## AlSiAsO6 (P42nm)
ML-HSE results
predicted bandgap: 4.78 eV